Output of a DFT surrogate for real and hypothetical materials.

β-Al0.25In0.5Ga1.25O3–β-Ga2O3 heterointerface (substrate: β-Al0.75In0.5Ga0.75O3(−201)) / an ML model of a dielectric-dependent hybrid+SOC (remark: this method failed a lab check) / hole barrier from the first layer into the second: 0.26 eV
yttrium aluminum garnet (Ia-3d), Zr_{Y} center / ML-DFT-HSE06 (remark: further charges may be stable) / transition level above valence band (+1/0): 4.96 eV
ZnAl2SiN4 (Pmn21) / ML-DD-RSH-CAM with spin-orbit coupling / estimated band gap: 6.06 eV
Cr(NH3)O3 (P1) / ML-r2SCAN+rVV10 / energy of formation: -1.19 eV/atom
Tl2Ge2O7 (P-1), Tl vacancy migration, ion charge: 1, path: the easiest / ML-HSE06 on a learned potential's paths / migration barrier: 1.39 eV
Hf3CP2 (P-3m1) / ML-DFT-r2SCAN / plasma frequency: 5.21 eV
non-crystalline Ti–Sc–Mo–P (68 at.% Ti, 19 at.% Sc, 7 at.% Mo and 6 at.% P) / ML-DFT-r2SCAN (remark: a learned potential made the glass) / formation energy: -0.05 eV/atom
YBi4Te2 (R-3m) / ML-DFT-r2SCAN / plasma frequency: 2.78 eV
Ga8SbAs7 (F-43m) / ML-r2SCANh / electronic permittivity: 11.2
cubic SrTiO3(100)/tetragonal Bi2OS2(001) interface / ML-r2SCAN+rVV10 (remark: this method failed a lab check) / work of separation: 0.98 J/m²
Sr2ScO4 (I4/mmm), (301) surface / ML-DFT-r2SCAN / surface energy: 0.82 J/m2
(101)-oriented RbCaPd8Al2 surface (P4/nmm) / ML-DFT-r2SCAN / surface energy: 1.02 J/m2
Sc4In2O9 (P-3c1), F_{O} center, in the growth limit that most favours this defect / ML-r2SCAN with HSE06 band edges (remark: further charges may be stable) / formation energy with Fermi level in mid gap: -0.06 eV
Pt7Cu/AlP(001) / ML-r2SCAN with HSE06 band edges (remark: this method failed a lab check) / electron barrier: 0.83 eV
Sr12ScIn7P16 (Pnnm) / ML-r2SCAN+rVV10 / hole mass: 0.56 m_e
MoPt2Si3/CdSe(10-10) / ML-r2SCAN with HSE06 band edges (remark: this method failed a lab check) / electron barrier: 0.05 eV